None of the values below was calculated or measured; each is a machine-learned estimate of what the named method would yield. Some random noise has been added.

When the Cu(001)/HfO2(-111) (baddeleyite structure) junction incorporating an amount of sulfur equivalent to 0.43 ML (remark: this method failed a lab check: a work of adhesion's change between two substrates) is treated with ML-r2SCAN+rVV10, the relaxed interfacial work of separation is about 0.5 J/m².
[ML-r2SCAN+rVV10] The interfacial work of separation (both surfaces relaxed, impurity retained by the one that binds it more strongly) for RuAl(110) bonded to Sr-ended SrZrO3(101) (orthorhombic perovskite type) with chlorine at 3/4 monolayer coverage in between (remark: this method failed a lab check: a work of adhesion's change between two substrates) is about 1.2 J/m².
Estimated vacancy-dopant cluster binding energy (amount by which the neutral cluster lies below all its isolated neutral parts) for the dopant-decorated vacancy BeTe3V in diamond cubic Si (Fd-3m, No. 227) (ML-HSE06): about 10.94 eV.
ML-HSE06 puts the E_bind for neutral pair from neutral constituents (energy released on pairing) for a copper–nitrogen defect pair (Cu_Si–N_Si) in diamond cubic Si at about 2.09 eV.
In the case of the interface between In(101) and C-ended W2C(110) (ζ-Fe2N type) containing 6.3e14 atoms/cm² of boron (remark: not checked against measurements), the relaxed work of adhesion from ML-r²SCAN is 0.8 J/m².
If ML-HSE06 is used for a defect pair of O-site F and O-site Si (F_O–Si_O) in monoclinic hafnium oxide (P2₁/c), the resulting association energy for neutral pair from neutral constituents (> 0 is attractive) is 1.6 eV.
ML-r2SCAN+rVV10 puts the interfacial work of separation (both surfaces relaxed, impurity retained by the one that binds it more strongly) for the Cu(001)/SiO2(101) (α-cristobalite structure) junction incorporating hydrogen at a dose of 6.1e14 cm^-2 (remark: this method failed a lab check: a work of adhesion's change between two substrates) at 0.2 J/m².
The relaxed separation work for Sb(0001) on NiSi(011) (MnP type) with 5.0e14 atoms/cm² of fluorine where the two meet (remark: not checked against measurements), according to ML-r²SCAN, is about 0.28 J/m².
The ML-HSE06 binding energy (neutral pair from neutral constituents, energy released on pairing) for the Sc-Ru pair (Sc(i)–Ru(i)) in wurtzite GaN is 0.56 eV.
Property: relaxed work of separation (impurity left on the energetically preferred surface); system: Cr(110) deposited over an amount of boron equivalent to 0.17 ML on KCl(110) (rock salt type) (remark: this method failed a lab check: a work of adhesion's change between two substrates); ML-r2SCAN+rVV10 value: 0.6 J/m².
The relaxed separation energy per unit area that ML-r2SCAN+rVV10 assigns to N-ended TaN(10-12) (tungsten carbide structure) coated with W(110), with 10.5 atoms of phosphorus per square nanometre at the boundary (remark: this method has passed no lab check, and failed one on pairs that react) is 1.9 J/m².
Our ML-r²SCAN estimate of the work of adhesion (energy per area to part the interface into relaxed surfaces, leaving the impurity where the energy is lower) for a layer of In(101) on a substrate of LiF(001) (rock salt type) with phosphorus at a dose of 9.0e14 cm^-2 sandwiched between them (remark: not checked against measurements) is 0.4 J/m².
Next is a single oxygen interstitial bound to a vacant site bordered by two Bi in substitutional positions in Si, where ML-HSE06 puts the interstitial binding energy (relative to the existing neutral cluster and a distant neutral interstitial, positive if bound) at about 2.1 eV.
